Estimated by a model fitted to DFT

compound; theory; remark; work of separation [J/m²]
Cmce Ga(001) on Fm-3m Cu(110); ML-predicted r2SCAN+rVV10; -; 2.57
P6/mmm MgB2(10-10) on R-3 CaMgC2O6(10-14); ML-predicted r2SCAN+rVV10; this method failed a lab check: work of separation; 1.08
orthorhombic hafnium monosilicide (210)/bcc molybdenum(100) interface; ML-predicted r2SCAN+rVV10; -; 3.93
CuPd(110) on NaTaO3(010) (orthorhombic perovskite structure); ML-predicted r2SCAN+rVV10; this method failed a lab check: a work of adhesion's change between two substrates; 0.73
cubic copper(I) iodide (110)/trigonal SrMg2Bi2(0001) interface; ML-predicted r2SCAN+rVV10; -; 0.49
cubic cobalt monosilicide (100)/hexagonal ruthenium(10-10) interface; ML-predicted r2SCAN+rVV10; -; 4.53
CuPd(110) on a palladium monosilicide (011) (MnP type) substrate; ML-predicted r2SCAN+rVV10; this method has passed no lab check, and failed one on pairs that react; 3.19
orthorhombic iron monoboride (210)/rock-salt magnesium oxide (100) interface; ML-predicted r2SCAN+rVV10; this method failed a lab check: work of separation; 1.07